Estimated by a model fitted to DFT

formula; space group; case; method; migration barrier [eV]
4H-SiC; P6_3mc, hexagonal; interstitial iron diffusion, q=+1; surrogate DFT-r2SCAN; 2.4